At the ML-r²SCAN+rVV10 level, melt-quenched amorphous (La2O3)0.346(SiO2)0.529(Al2O3)0.125 (remark: a learned potential made the glass) shows a modulus of elasticity of 81 GPa.